These calculated values have been blurred a little, so none is exact

- cubic indium oxide, substitutional Zn impurity at the In site paired with a substitutional Si impurity at the In site (Zn_In–Si_In): approximate HSE06 association energy (Si_In⁺¹ + Zn_In⁻¹ ⇌ (Si_In-Zn_In)⁰, positive means attraction) 0.62 eV